Estimates for ideal, clean interfaces

Crystal & Theory & Remark & Work of separation [J/m²] \\
\hline
Mo$_3$B$_2$(100) (P4/mbm) on top of AlF$_3$(01$\bar{1}$2) (R$\bar{3}$c) & surrogate r²SCAN+rVV10 & this method failed a lab check: work of separation & 0.8 \\
TbMg(100) (Pm$\bar{3}$m) on top of Zr$_3$AlN(021) (Cmcm) & surrogate r²SCAN+rVV10 & - & 2.78 \\
SrWO$_4$(101) (I4$_1$/a) on top of Cs$_2$S$_3$(110) (Cmc2$_1$) & surrogate r²SCAN+rVV10 & - & 0.45 \\
RuSb$_2$(101) (Pnnm) on top of Ge(111) (Fd$\bar{3}$m) & surrogate r²SCAN+rVV10 & - & 2.03 \\
LaAlO$_3$(11$\bar{2}$0) (R$\bar{3}$c) on top of CdF$_2$(110) (Fm$\bar{3}$m) & surrogate r²SCAN+rVV10 & - & 1.82 \\
Zr$_5$Te$_4$(110) (I4/m) on top of W(111) (Im$\bar{3}$m) & surrogate r²SCAN+rVV10 & - & 2.13 \\
KZnF$_3$(110) (Pm$\bar{3}$m) on top of SrTiO$_3$(110) (Pm$\bar{3}$m) & surrogate r²SCAN+rVV10 & - & 2.3 \\
Be(10$\bar{1}$0) (P6$_3$/mmc) on top of Xe(111) (Fm$\bar{3}$m) & surrogate r²SCAN+rVV10 & this method failed a lab check: work of separation & 0.2 \\
VN(100) (Fm$\bar{3}$m) on top of HgIn(10$\bar{1}$4) (R$\bar{3}$m) & surrogate r²SCAN+rVV10 & - & 1 \\
Ta$_5$Si$_3$(110) (I4/mcm) on top of InAs(110) (F$\bar{4}$3m) & surrogate r²SCAN+rVV10 & this method failed a lab check: work of separation & 2.39 \\
PrB$_6$(111) (Pm$\bar{3}$m) on top of SiO$_2$(110) (I$\bar{4}$2d) & surrogate r²SCAN+rVV10 & this method failed a lab check: work of separation & 1.42 \\
Nb(110) coating on aluminium diboride-type MgB$_2$(10$\bar{1}$1) & surrogate r²SCAN+rVV10 & this method has passed no lab check, and failed one on pairs that react & 3.74 \\
CuZn(110) coating on Mo-ended cubic perovskite-type SrMoO$_3$(001) & surrogate r²SCAN+rVV10 & this method has passed no lab check, and failed one on pairs that react & 1.58 \\
PbTe(100) (Fm$\bar{3}$m) on top of CdSe(11$\bar{2}$0) (P6$_3$mc) & surrogate r²SCAN+rVV10 & - & 0.29 \\
Pm-3m LaMg(100) on P63mc Ru7B3(10-10) & surrogate r²SCAN+rVV10 & - & 3.87 \\
TiW(110) (Fd$\bar{3}$m) [bcc (110)] on top of Be(0001) (P6$_3$/mmc) & surrogate r²SCAN+rVV10 & - & 4.14 \\